a-Ge$_{21.15}$Si$_{5.13}$W$_{4.81}$Mg$_{0.96}$O$_{67.95}$ was studied in ML-r²SCAN (remark: a learned potential made the glass), where its low-frequency dielectric constant equals 6.00.